Rough figures, taken from calculations and perturbed at random

4H-SiC (space group P63mc), interstitial C by approximate HSE06 => (−2/−1) double acceptor level above the valence band 2.84 eV
hexagonal GaN, Be–Li defect pair (Be_Ga–Li_Ga) by approximate HSE06 (remark: the host may rearrange around Be_Ga–Li_Ga(+1)) => Eb (isolated defects minus complex) for p-type limit, EF = Ev 1.28 eV
monoclinic HfO2 (space group P21/c), La on Hf's site next to Ta on Hf's site by approximate HSE06 => (−1/0) acceptor level above the valence band 5.43 eV
monoclinic ordered Hf0.5Zr0.5O2 (space group Pc), Ta–vacancy defect pair (Ta_Hf–V_Zr), compositionally ordered alloy by approximate HSE06 (remark: some electrons of Ta_Hf–v_Zr(-7) may be the host's own; Ta_Hf–v_Zr(-7) may not be converged; Ta_Hf–v_Zr can rearrange into a lower defect; some electrons of Ta_Hf(-3) may be the host's own; v_Zr can rearrange into a lower defect) => Eb (isolated defects minus complex) for Ta_Hf^{-3} + V_Zr^{-4} → (Ta_Hf–V_Zr)^{-7} -0.94 eV